Neither calculated nor measured, every value below is a machine-learned model's estimate of what the named method would find. Some random noise has been added.

Estimated work of separation for B-ended TaB₂(0001) (aluminium diboride type) covered first with C at a dose of 1.3e15 cm^-2 and then with Tl(0001) (remark: this method has passed no lab check, and failed one on pairs that react) (ML-predicted r2SCAN+rVV10): 0.4 J m⁻².
According to ML-predicted r2SCAN+rVV10, the separation energy per unit area (after relaxation, impurity kept on the side that minimizes the energy) for RuAl(110) on NiGe(011) (MnP type) with N at a dose of 5.6e14 cm^-2 trapped beneath the film (remark: this method has passed no lab check, and failed one on pairs that react) equals 1.77 J m⁻².
The ML-predicted r2SCAN+rVV10 work of separation (relaxed separated slabs minus the joined interface, per unit area, with the impurity on its preferred side) for the W(110)/V₂C(111) (ζ-Fe2N type) junction incorporating 7.8 B atoms per square nanometre (remark: this method has passed no lab check, and failed one on pairs that react) is 5.57 J m⁻².
Turning to Ti-ended Ti₂AlN(0001) (211 MAX type) coated with Nb(110), with Al impurities at 6.5e14 cm⁻² at the boundary (remark: this method has passed no lab check, and failed one on pairs that react), the ML-predicted r2SCAN+rVV10 work of separation after relaxation amounts to 3.2 J m⁻².
As for Sc(0001) deposited over a sheet density of 9.8e14 F atoms per cm² on TaN-ended Ta₂N(112̄1) (ε-Fe2N type) (remark: this method has passed no lab check, and failed one on pairs that react), the work of separation (relaxed, with the impurity staying on whichever surface gives the lower energy) with ML-predicted r2SCAN+rVV10 comes out at 1.7 J m⁻².
In the ML-predicted r²SCAN description of the Au(111)/Ga₂O₃(112̄0) (corundum structure) interface after the addition of a sheet density of 3.9e14 N atoms per cm² (remark: not checked against measurements), the relaxed separation work is 0.1 J m⁻².
System: Au(111) on MgWO₄(010) (wolframite type) with P at 0.80 monolayer coverage trapped beneath the film (remark: this method failed a lab check: a work of adhesion's change between two substrates); functional: ML-predicted r2SCAN+rVV10; separation energy per unit area (after relaxation, impurity kept on the side that minimizes the energy): 0.5 J m⁻².
In ML-predicted r²SCAN, the relaxed work of separation (cost per unit area of detaching the film, with the impurity on the more favourable face) associated with the Rh(001)/ZrO₂(100) (polar orthorhombic hafnia structure) interface with O at a coverage of 1/3 ML (remark: not checked against measurements) is about 1.43 J m⁻².
The interfacial work of separation that ML-predicted r²SCAN assigns to an overlayer of Pb(111) on YF₃(111) (β-YF3 type) with N impurities at 7.6e14 cm⁻² at the buried interface (remark: not checked against measurements) is about 0.51 J m⁻².
For the work of separation for Pd(111) on PdCoO₂(011̄2) (delafossite type) with N at a coverage of 0.50 ML where the two meet (remark: this method has passed no lab check, and failed one on pairs that react), the ML-predicted r2SCAN+rVV10 value is about 0.64 J m⁻².
Within ML-predicted r²SCAN, the relaxed interfacial work of separation for an interface holding 1.2e15 atoms/cm² of Ti between TiN(001) and NiGe(210) (MnP type) (remark: not checked against measurements) comes to 2.4 J m⁻².
With the ML-predicted r²SCAN functional, the interfacial work of separation for the Sc(0001)/B-ended ZrB₂(0001) (aluminium diboride type) interface with B at 13.2 atoms per nm² (remark: not checked against measurements) works out to about 4.2 J m⁻².
For an interface holding 1.4e15 F atoms per square centimetre between Mo(110) and Mo-ended SrMoO₃(001) (cubic perovskite type) (remark: this method has passed no lab check, and failed one on pairs that react), ML-predicted r2SCAN+rVV10 gives the relaxed work of separation (cost per unit area of detaching the film, with the impurity on the more favourable face) as about 1.48 J m⁻².
ML-predicted r²SCAN | the Ta(110)/MoSi-ended Mo₃Si(001) (A15 type) stack with 1.3e15 Si atoms per square centimetre between the layers (remark: not checked against measurements) | work of adhesion (energy per area to part the interface into relaxed surfaces, leaving the impurity where the energy is lower) | 3.22 J m⁻²
